Estimates, from a fitted model

# ML-estimated band gap [eV]; ML-estimated zero-frequency dielectric constant; ML-estimated θ_D [kelvin]; ML-estimated enthalpy of formation [eV/atom]
In₄SiPb₂Se₁₀ | 1.63 28.3 170 -0.58
CsLuSi₃Te₄S₄ | 2.03 9.5 160 -0.9
Cu₂TeS₃ | 1.32 12.5 260 -0.19
ZnIn₂Te₁.₅₆Se₂.₄₄ | 1.66 10.7 190 -0.62
Ca₂Ni(OH)₆ | 4.36 11.3 480 -1.7
Na₃SnMoN₃ | 1.67 13.5 350 -0.38
Zr₀.₅Ti₀.₅S₂.₉₂ | 1.38 12.2 320 -1.5
Na2Ca2InSb3 | 0.84 18.7 220 -0.71